compound	space group	method	remark	result
amorphous Ga23.9Ge13.4O62.7	-	ML-r2SCAN+rVV10	a learned potential made the glass	formation energy -1.88 eV atom⁻¹
orthorhombic FrY3Se4	Cmmm, orthorhombic	ML-DFT (r2SCAN)	-	modulus of elasticity in shear 31.0 GPa